# Values estimated by a neural network for possibly hypothetical materials (not first-principles results)

compound  space group  case  method  remark  result
amorphous Te-Ge-In (28 at.% Ge and 8 at.% In, balance Te)  -  -  ML-r²SCAN+rVV10  a learned potential made the glass  formation energy 0.0 eV/atom
B0.7Y0.3O1.09N0.27 on gallium phosphide  -  -  ML-r²SCAN with hybrid band edges  a learned potential made the glass; this method failed a lab check  electron barrier 2.4 eV
amorphous (Si0.62Ge0.38)O2  -  -  ML-r²SCAN+rVV10  a learned potential made the glass  density 2.8 g/cm³
amorphous niobium lanthanum silicon oxide (Nb0.6La0.28Si0.12O2.16)  -  -  ML-r²SCAN+rVV10  a learned potential made the glass  formation energy -3.1 eV/atom
ZnPdB2O6  P2_1/c, monoclinic  -  ML-r²SCAN+rVV10  -  hole mass 2.8 m_e
VNbSe8(112)  P422, tetragonal  from the bulk band edges  ML-r²SCAN+rVV10  -  ionization energy 5.0 eV
Al2Ca5Sb6  Pbam, orthorhombic  -  ML-r²SCAN+rVV10  without LO-TO splitting  highest zone-center phonon 322 cm⁻¹
RuAl(110) on SrO-ended SrTiO3(001) (cubic perovskite structure)  -  -  ML-r²SCAN+rVV10  this method failed a lab check  work of separation 0.9 J/m²
Ni2Ge(10-10)  P6_3/mmc, hexagonal  -  ML-r2SCAN meta-GGA  -  work function 4.9 eV
Au3PS4(0001)  P-3m1, trigonal  -  ML-r2SCAN meta-GGA  -  surface energy 0.1 J/m²
hafnium (0001) (P6_3/mmc) on rubidium selenide (111) (Fm-3m)  -  -  ML-r²SCAN+rVV10 with HSE06 band edges  this method failed a lab check  electron barrier 0.3 eV
In9Ga6Te15P5  I-42m  -  ML-G0W0 with spin-orbit coupling  -  predicted band gap 1.2 eV
RbIn(SeO4)2  C2/m  (100) surface  ML-r2SCAN meta-GGA  -  ionization energy 8.0 eV
MgHo2O4  P-1, triclinic  -  ML-HSE06 hybrid DFT  4f levels left out  predicted band gap 5.4 eV
PtPdY4O8  R-3m, rhombohedral  -  ML-r2SCAN meta-GGA  -  electron effective mass 2.2 electron masses
SnIn2Ti5(110)  I4/mmm, tetragonal  -  ML-r2SCAN meta-GGA  -  surface energy 1.6 J/m²